These calculated values have been blurred a little, so none is exact

At the approximate HSE06 level, Zr substituting for Si and Cu at an interstitial site on neighbouring sites in quartz (SiO2) (P3221) shows a defect-pair binding energy for Zr_Si(0) + Cu_i(+1) → Zr_Si–Cu_i(+1) of 0.41 eV.
At the approximate HSE06 level, a nearest-neighbor pair of N substituting for O and La substituting for Hf in Hf0.5Zr0.5O2 in hafnia's polar orthorhombic form, with Hf and Zr in alternate (001) planes shows a binding energy with pair and constituents neutral of 1.97 eV.
According to approximate HSE06, the N_C-V_C pair in diamond has a Fermi-level-dependent binding energy at mid-gap of 3.38 eV.
According to approximate HSE06, a single N vacancy paired with Ca on the Ga sublattice at nearest-neighbour distance in wurtzite GaN has a neutral binding energy of 3.22 eV.
At the approximate HSE06 level, Cl in place of one C atom paired with N replacing a C atom in 4H-SiC shows a complex binding energy, Cl_C(+1) + N_C(+1) → Cl_C–N_C(+2) of -0.37 eV.